Machine-learning estimates, not calculations

[ML-estimated r²SCAN+rVV10] HoTe(100) [Fm3̄m]/AgSbF₆(100) [Ia3̄] interface (remark: this method failed a lab check: work of separation): work of separation per unit area = 2.29 J/m²
[ML-estimated r²SCAN+rVV10] Ru(101̄1) [P6₃/mmc]/TaRu(110) [P4/mmm] interface: work of separation per unit area = 5.8 J/m²
[ML-estimated r²SCAN+rVV10] Fm-3m Co2MnAl(111) on F-43m BeTe(111)A (remark: this method failed a lab check: work of separation): work of separation per unit area = 2.37 J/m²
[ML-estimated r²SCAN+rVV10] W(111) [Pm3̄n]/Ni(111) [Fm3̄m] interface: work of separation per unit area = 4.9 J/m²